Surrogate-model predictions

Compound, Theory, Remark, Ideal work of separation [J/m^2]
ThIr₅(112̄1) (P6/mmm) deposited on YIr₂(111) (Fd3̄m), ML-r2SCAN+rVV10, -, 4.55
Fm-3m Ac(111) on P213 CoSi(111), ML-r2SCAN+rVV10, -, 2.94
Li(110) on ZrO2(−111) (baddeleyite structure), ML-r2SCAN+rVV10, this method failed a lab check: a work of adhesion's change between two substrates, 1.26
CuTe(001) (Pmmn) deposited on Li₂CN₂(101) (I4/mmm), ML-r2SCAN+rVV10, this method failed a lab check: work of separation, 0.28
P4/nmm LaCuOS(001) on Pmn21 Te2SO7(010), ML-r2SCAN+rVV10, -, 0.26
Fm-3m TiC(100) on Fd-3m LaPt2(100), ML-r2SCAN+rVV10, -, 2.31
Pr₂O₃(0001) (P3̄m1) deposited on CdBr₂(0001) (P6₃mc), ML-r2SCAN+rVV10, -, 0.48
TeO₃(112̄0) (R3̄c) deposited on LiTa₃O₈(110) (C2/c), ML-r2SCAN+rVV10, -, 1.02
Rh(111) on B-ended NbB2(0001) (aluminium diboride structure), ML-r2SCAN+rVV10, "this method has passed no lab check, and failed one on pairs that react", 5
P-6m2 LiPd(10-11) on P63/mmc TaS2(0001), ML-r2SCAN+rVV10, -, 1.94
CrB(021) (Cmcm) deposited on TiGe₂(010) (Fddd), ML-r2SCAN+rVV10, -, 3.41
ZrB₁₂(111) (Fm3̄m) deposited on MoO₃(100) (Pnma), ML-r2SCAN+rVV10, this method failed a lab check: work of separation, 1.73
P-3m1 HfTe2(0001) on R-3m NaYS2(10-11), ML-r2SCAN+rVV10, this method failed a lab check: work of separation, 0.26
Cu₂ZnSnSe₄(100) (I4̄) deposited on PbS(100) (Fm3̄m), ML-r2SCAN+rVV10, -, 0.38
Ba(110)/Nb₂O₅(100) (B-type pentoxide type), ML-r2SCAN+rVV10, this method failed a lab check: a work of adhesion's change between two substrates, 1.7
BaWO₄(001) (I4₁/a) deposited on ZnGa₂O₄(100) (Fd3̄m), ML-r2SCAN+rVV10, -, 1.63
Ag(001) on Y2Si2O7(111) (thortveitite structure), ML-r2SCAN+rVV10, this method failed a lab check: a work of adhesion's change between two substrates, 0.67
CoPt(101) (P4/mmm) deposited on V₂AlC(0001) (P6₃/mmc), ML-r2SCAN+rVV10, -, 5.21
P6/mmm AlB2(10-11) on I-42d SiO2(101), ML-r2SCAN+rVV10, this method failed a lab check: work of separation, 2.02
ZrTe(101̄1) (P6̄m2) deposited on BaI₂(001) (Pnma), ML-r2SCAN+rVV10, this method failed a lab check: work of separation, 0.82
ZrNi₃(101̄1) (P6₃/mmc) deposited on Ru(101̄0) (P6₃/mmc), ML-r2SCAN+rVV10, -, 4.99
Co₂MnSi(110) (Fm3̄m) deposited on PrScO₃(100) (Pnma), ML-r2SCAN+rVV10, this method failed a lab check: work of separation, 1.78
Sb(011̄5) (R3̄m) deposited on Sn(101) (I4₁/amd), ML-r2SCAN+rVV10, -, 0.79
ThN(100) (Fm3̄m) deposited on ZrSi₂(021) (Cmcm), ML-r2SCAN+rVV10, -, 2.01
P63/mmc NiAs(10-11) on F-43m GaAs(100), ML-r2SCAN+rVV10, this method failed a lab check: work of separation, 1.76
TbMg(100) (Pm3̄m) deposited on TiGa₃(112) (I4/mmm), ML-r2SCAN+rVV10, -, 2.67
Pm-3m TaIr3(110) on P-3m1 Ag2BaS2(0001), ML-r2SCAN+rVV10, this method failed a lab check: work of separation, 2.29
Pna21 ZnCl2(110) on Pnma YCuS2(100), ML-r2SCAN+rVV10, -, 0.68
WC(101̄1) (P6̄m2) deposited on HfTe₃(001) (P2₁/m), ML-r2SCAN+rVV10, -, 1.98
YSi₂(001) (I4₁/amd) deposited on Cu₂HgGeS₄(110) (I4̄2m), ML-r2SCAN+rVV10, this method failed a lab check: work of separation, 1.25
W(110) on TiB(210) (FeB structure), ML-r2SCAN+rVV10, "this method has passed no lab check, and failed one on pairs that react", 5.01
P-3m1 Sm2O2S(01-11) on Fm-3m LaN(100), ML-r2SCAN+rVV10, -, 0.99